Machine-learning estimates, not calculations

MoC(10-11)/ThRh3(111) interface
functional: surrogate r²SCAN+rVV10
work of separation: 3.79 J m⁻²

I4/mmm TiAl3(101) on P-3m1 Ti2O(10-10)
functional: surrogate r²SCAN+rVV10
work of separation: 3.86 J m⁻²

Rh(110)/HfSiO4(101) interface
functional: surrogate r²SCAN+rVV10
remark: this method failed a lab check: work of separation
work of separation: 1.68 J m⁻²

BaBr2(100)/rhombohedral GeTe(11-20) interface
functional: surrogate r²SCAN+rVV10
work of separation: 0.31 J m⁻²

Rh(111)/Sr3P2O8(0001) interface
functional: surrogate r²SCAN+rVV10
remark: this method failed a lab check: work of separation
work of separation: 0.71 J m⁻²

P63/mmc Zr(0001) on P63/m Nb3S4(11-20)
functional: surrogate r²SCAN+rVV10
work of separation: 2.84 J m⁻²

I4/mcm CoSn2(100) on P63/mmc MoTe2(0001)
functional: surrogate r²SCAN+rVV10
remark: this method failed a lab check: work of separation
work of separation: 0.49 J m⁻²

Co2Si(100)/PtTe2(0001) interface
functional: surrogate r²SCAN+rVV10
work of separation: 2.23 J m⁻²

P63/mmc NiSb(10-11) on I41/amd YSi2(001)
functional: surrogate r²SCAN+rVV10
work of separation: 2.84 J m⁻²

CoSi2(110)/K2O(111) interface
functional: surrogate r²SCAN+rVV10
remark: this method failed a lab check: work of separation
work of separation: 0.75 J m⁻²

CuAlTe2(110)/RbH(110) interface
functional: surrogate r²SCAN+rVV10
work of separation: 1.07 J m⁻²

Pm-3m ScF3(110) on Ibam SiSe2(010)
functional: surrogate r²SCAN+rVV10
work of separation: 0.23 J m⁻²